Machine-learning estimates, not calculations

Formula & Method & Remark & Work of separation per unit area [J/m²] \\
\hline
hexagonal YB2(10-10) on top of cubic FeCo(110) & ML-estimated r2SCAN+rVV10 & - & 5.06 \\
cubic ScAs(100) on top of hexagonal Mg(10-10) & ML-estimated r2SCAN+rVV10 & - & 1.06 \\
monoclinic CoGe(100) on top of α2-Ti3Al(10-10) & ML-estimated r2SCAN+rVV10 & - & 4.28 \\
fcc Ac(111) on top of SiO2(110) (I-42d) & ML-estimated r2SCAN+rVV10 & this method failed a lab check: work of separation & 2.49 \\
tetragonal Ba2CaWO6(112) on top of cubic ZnSe(110) & ML-estimated r2SCAN+rVV10 & - & 0.87 \\
orthorhombic W2C(101) on top of tetragonal CoPt(101) & ML-estimated r2SCAN+rVV10 & - & 4.01 \\
monoclinic ZrTe3(10-1) on top of AlB2-type YSi2(10-11) & ML-estimated r2SCAN+rVV10 & - & 1 \\
wurtz-stannite Cu2HgSiS4(010) on top of cubic SrO(100) & ML-estimated r2SCAN+rVV10 & - & 0.44 \\
α-Pa(101) on top of cubic Fe4N(100) & ML-estimated r2SCAN+rVV10 & - & 4.4 \\
δ-NbN(100) on top of rhombohedral PdCoO2(01-15) & ML-estimated r2SCAN+rVV10 & - & 2.58 \\
CsCl-type YbIn(111) on top of β-Ta2N(0001) & ML-estimated r2SCAN+rVV10 & - & 3.03 \\
tetragonal WSi2(001) on top of spinel ZnAl2S4(100) & ML-estimated r2SCAN+rVV10 & this method failed a lab check: work of separation & 1.27 \\